Values estimated by a neural network

When the B–N exchange defect in boron nitride [#186] (charge: 0) is calculated with ML-r²SCAN, the antisite pair formation energy (nearby sites) is 10.42 eV.

When the Zn–La exchange defect in La3ZnW2N2 [#143] (charge: 0) is calculated with ML-r²SCAN+rVV10, the antisite pair formation energy (nearby sites) is 3.56 eV.

When the P–Si exchange defect in SiP3 [#166] (charge: 0) is calculated with ML-r²SCAN, the antisite pair formation energy (nearby sites) is 0.79 eV.

When P and Si on each other's sites in SiP4Se8 [F-43m] (charge: 0) is calculated with ML-r²SCAN+rVV10, the antisite pair formation energy (nearby sites) is 0.83 eV.

We ran ML-r²SCAN+rVV10 on the Ba–Y exchange defect in Ba2Y2Cl [#123] (charge: 0) and found that its antisite pair formation energy (nearby sites) is 0.81 eV.

We ran ML-r²SCAN on the Rh–Ni exchange defect in nickel rhodite [#227] (charge: 0) and found that its antisite pair formation energy (nearby sites) is 1.31 eV.

When the Al–Sc exchange defect in scandium aluminate [#15] (charge: 0) is calculated with ML-r²SCAN, the antisite pair formation energy (nearby sites) is 1.22 eV.

We ran ML-r²SCAN on the Ca–Sc exchange defect in Ca2Sc5O9 [#12] (charge: 0) and found that its antisite pair formation energy (nearby sites) is 0.17 eV.

When the C–Si exchange defect in La2C3Si5 [#72] (charge: 0) is calculated with ML-r²SCAN, the antisite pair formation energy (nearby sites) is 3.19 eV.

When the Ti–N exchange defect in TiP3N6 [#190] (charge: 0) is calculated with ML-r²SCAN, the antisite pair formation energy (nearby sites) is 7.14 eV.

We ran ML-r²SCAN on the Y–Mg exchange defect in La2YMgPPtO6 [#2] (charge: 0) and found that its antisite pair formation energy (nearby sites) is 1.03 eV.

When the Se–K exchange defect in potassium triselenide [#41] (charge: 0) is calculated with ML-r²SCAN, the antisite pair formation energy (nearby sites) is 2.18 eV.

When Al and In on each other's sites in InAl3N4 [Pm] (charge: 0) is calculated with ML-r²SCAN, the antisite pair formation energy (nearby sites) is -0.51 eV.

When the Li–Cd exchange defect in Li2CdTe2 [#160] (charge: 0) is calculated with ML-r²SCAN+rVV10, the antisite pair formation energy (nearby sites) is 0.39 eV.

We ran ML-r²SCAN+rVV10 on Ca and Sr on each other's sites in Sr2CaP4 [Fdd2] (charge: 0) and found that its antisite pair formation energy (nearby sites) is 0.10 eV.

We ran ML-r²SCAN+rVV10 on the Rb–Y exchange defect in Rb3YNp2S6 [#12] (charge: 0) and found that its antisite pair formation energy (nearby sites) is 1.91 eV.

When the Al–Ru exchange defect in NdRu2Al3 [#191] (charge: 0) is calculated with ML-r²SCAN, the antisite pair formation energy (nearby sites) is 1.02 eV.

We ran ML-r²SCAN on the Fe–Ge exchange defect in HfFe4Ge2 [#136] (charge: 0) and found that its antisite pair formation energy (nearby sites) is 1.43 eV.

When the Fe–W exchange defect in Mg2Fe3W10O10 [#202] (charge: 0) is calculated with ML-r²SCAN, the antisite pair formation energy (nearby sites) is 1.64 eV.

When the C–Mo exchange defect in Mo4C [#4] (charge: 0) is calculated with ML-r²SCAN, the antisite pair formation energy (nearby sites) is 7.34 eV.

We ran ML-r²SCAN+rVV10 on the Si–Mg exchange defect in SrCaMgAl3Si3P [#6] (charge: 0) and found that its antisite pair formation energy (nearby sites) is 2.10 eV.

We ran ML-r²SCAN on the S–Pu exchange defect in RbFePuS3 [#11] (charge: 0) and found that its antisite pair formation energy (nearby sites) is 4.91 eV.

We ran ML-r²SCAN on the Cu–Ti exchange defect in TiCu12 [#139] (charge: 0) and found that its antisite pair formation energy (nearby sites) is 1.07 eV.

We ran ML-r²SCAN on the Ba–O exchange defect in ordered Ba0.5Sr0.5CeO3 [#11] (charge: 0) and found that its antisite pair formation energy (nearby sites) is 7.80 eV.

When the Fe–Zn exchange defect in zinc ferrite [#74] (charge: 0) is calculated with ML-r²SCAN, the antisite pair formation energy (nearby sites) is 0.39 eV.

We ran ML-r²SCAN on Y and Co on each other's sites in YCoGa5 [P4/mmm] (charge: 0) and found that its antisite pair formation energy (nearby sites) is 3.61 eV.

When the Ga–Pd exchange defect in Hf2PdGa [#38] (charge: 0) is calculated with ML-r²SCAN, the antisite pair formation energy (nearby sites) is 0.33 eV.

We ran ML-r²SCAN on the Cu–Hf exchange defect in Hf4CuP [#124] (charge: 0) and found that its antisite pair formation energy (nearby sites) is 2.53 eV.

We ran ML-r²SCAN+U on the Fe–Te exchange defect in trirutile iron tellurate (charge: 0) and found that its antisite pair formation energy (nearby sites) is 1.81 eV.

We ran ML-r²SCAN on the Zn–Y exchange defect in Y4Ru3Zn [#123] (charge: 0) and found that its antisite pair formation energy (nearby sites) is 1.92 eV.

When Fe and Sc on each other's sites in ScCrFe6As8 [P21/c] (charge: 0) is calculated with ML-r²SCAN, the antisite pair formation energy (nearby sites) is 1.81 eV.

We ran ML-r²SCAN on Co and Fe on each other's sites in FeCoGe2 [R-3m] (charge: 0) and found that its antisite pair formation energy (nearby sites) is 0.04 eV.